Estimates for ideal, clean interfaces

surrogate r2SCAN+rVV10 predicts that the tetragonal Mo5Ge3(110)/orthorhombic Sr3GeO(100) interface (remark: this method failed a lab check: work of separation) has an ideal work of separation (W_sep) of 1.46 J/m^2. surrogate r2SCAN+rVV10 predicts that the hexagonal NiAs(10-10)/cubic PdAs2(110) interface has an ideal work of separation (W_sep) of 1.56 J/m^2. surrogate r2SCAN+rVV10 predicts that the orthorhombic HfSi2(010)/trigonal Ta2N(10-10) interface has an ideal work of separation (W_sep) of 5.43 J/m^2. surrogate r2SCAN+rVV10 predicts that the tetragonal Nb5Ge3(101)/orthorhombic SrCO3(001) interface (remark: this method failed a lab check: work of separation) has an ideal work of separation (W_sep) of 1.29 J/m^2.